Calculated results with some random noise added

When the S(O)-Cu(Zn) complex in B4 ZnO is calculated with approximate HSE06 hybrid DFT (remark: Cu_Zn–S_O can rearrange into a lower defect), the transition level above valence band (+2/+1) is 0.89 eV.
We ran approximate HSE06 hybrid DFT on the H(i)-W(In) complex in InGaZnO4 [P2/m, No. 10] (atomically ordered alloy) and found that its transition level above valence band (+3/+2) is 2.64 eV.
We ran approximate HSE06 hybrid DFT on the Al(Hf)-Al(Hf) complex in baddeleyite-type HfO2 and found that its transition level above valence band (0/-2) is 2.2 eV.
When the V(P)-Mg(In) complex in zinc-blende InP [F-43m, No. 216] is calculated with approximate HSE06 hybrid DFT (remark: at or just beyond a band edge in HSE06), the transition level above valence band (0/-1) is 1.29 eV.
We ran approximate HSE06 hybrid DFT on the V(O)-Cl(O) complex in monoclinic ZrO2 [P2_1/c, No. 14] and found that its transition level above valence band (+2/+1) is 4.07 eV.
We ran approximate HSE06 hybrid DFT on a La(Hf) center in ordered Hf0.5Zr0.5O2 [Pc, No. 7] (atomically ordered alloy) and found that its transition level above valence band (0/-1) is 1.05 eV.
When the Zn(Ga)-Cl(O) complex in monoclinic Ga2O3 is calculated with approximate HSE06 hybrid DFT, the transition level above valence band (+2/+1) is 0.63 eV.
We ran approximate HSE06 hybrid DFT on the V(O)-V(Al) complex in sapphire (Al2O3) and found that its transition level above valence band (0/-1) is 1.41 eV.
When a Zr(Al) center in wurtzite AlN is calculated with approximate HSE06 hybrid DFT, the transition level above valence band (0/-1) is 5.37 eV.
When the Zn(Ga)-Cu(Ga) complex in cubic GaAs is calculated with approximate HSE06 hybrid DFT, the transition level above valence band (-1/-2) is 0.98 eV.
We ran approximate HSE06 hybrid DFT on the La(Zr)-La(Zr) complex in zircon-type ZrSiO4 and found that its transition level above valence band (+2/0) is 0.21 eV.
When the Ta(W)-C(S) complex in 2H-WS2 [P6_3/mmc, No. 194] is calculated with approximate HSE06 hybrid DFT, the transition level above valence band (-1/-2) is 1.09 eV.